Neural-network predictions for materials that may not exist

[ML-r²SCAN] VSc5P6 (No. 12): product of resistivity and electron mean free path along the least favourable axis = 50 ×10⁻¹⁶ Ω m²
[ML-r²SCAN] GaCr2Ti (No. 40): product of resistivity and electron mean free path along the least favourable axis = 35 ×10⁻¹⁶ Ω m²
[ML-r²SCAN] ordered SrPt2Sn0.5Ge1.5 (No. 115): product of resistivity and electron mean free path along the least favourable axis = 48 ×10⁻¹⁶ Ω m²
[ML-r²SCAN] Ga8PdSn2 (No. 123): product of resistivity and electron mean free path along the least favourable axis = 15 ×10⁻¹⁶ Ω m²
[ML-r²SCAN] PdPt4Ag (P4/mmm): product of resistivity and electron mean free path along the least favourable axis = 12 ×10⁻¹⁶ Ω m²
[ML-r²SCAN] ZnPt5Al6 (No. 71): product of resistivity and electron mean free path along the least favourable axis = 16 ×10⁻¹⁶ Ω m²
[ML-r²SCAN] TaNb12Pd3 (Pmmm): product of resistivity and electron mean free path along the least favourable axis = 19 ×10⁻¹⁶ Ω m²
[ML-r²SCAN] Ca2C (No. 123): product of resistivity and electron mean free path along the least favourable axis = 27 ×10⁻¹⁶ Ω m²
[ML-r²SCAN] ZnIr2Si (No. 123): product of resistivity and electron mean free path along the least favourable axis = 15 ×10⁻¹⁶ Ω m²
[ML-r²SCAN] Cu3Ni3B8Mo2 (P-6m2): product of resistivity and electron mean free path along the least favourable axis = 36 ×10⁻¹⁶ Ω m²
[ML-r²SCAN] Ti8RhCo3 (P4/mmm): product of resistivity and electron mean free path along the least favourable axis = 35 ×10⁻¹⁶ Ω m²
[ML-r²SCAN] Rh2Ti6N (No. 12): product of resistivity and electron mean free path along the least favourable axis = 22 ×10⁻¹⁶ Ω m²
[ML-r²SCAN] Sc4Rh2Pd3 (P-3m1): product of resistivity and electron mean free path along the least favourable axis = 17 ×10⁻¹⁶ Ω m²
[ML-r²SCAN] TiZr2O4As4 (No. 6): product of resistivity and electron mean free path along the least favourable axis = 517 ×10⁻¹⁶ Ω m²
[ML-r²SCAN] Sc2NiNb6 (No. 189): product of resistivity and electron mean free path along the least favourable axis = 24 ×10⁻¹⁶ Ω m²
[ML-r²SCAN] AlPt2Mg6 (No. 71): product of resistivity and electron mean free path along the least favourable axis = 21 ×10⁻¹⁶ Ω m²
[ML-r²SCAN] Y3PdCu (P-1): product of resistivity and electron mean free path along the least favourable axis = 32 ×10⁻¹⁶ Ω m²
[ML-r²SCAN] GaTi5Ta4ZrC10 (No. 44): product of resistivity and electron mean free path along the least favourable axis = 25 ×10⁻¹⁶ Ω m²
[ML-r²SCAN] Cu8Ag2Ir (No. 71): product of resistivity and electron mean free path along the least favourable axis = 16 ×10⁻¹⁶ Ω m²
[ML-r²SCAN] Al6Ni4Ba (No. 187): product of resistivity and electron mean free path along the least favourable axis = 27 ×10⁻¹⁶ Ω m²
[ML-r²SCAN] Cr3HfAs4 (No. 12): product of resistivity and electron mean free path along the least favourable axis = 55 ×10⁻¹⁶ Ω m²
[ML-r²SCAN+rVV10] V2PdTe (Cmcm): product of resistivity and electron mean free path along the least favourable axis = 82 ×10⁻¹⁶ Ω m²
[ML-r²SCAN] Ga2Zn2Cu7 (No. 44): product of resistivity and electron mean free path along the least favourable axis = 13 ×10⁻¹⁶ Ω m²
[ML-r²SCAN] GaPdYLa (No. 38): product of resistivity and electron mean free path along the least favourable axis = 31 ×10⁻¹⁶ Ω m²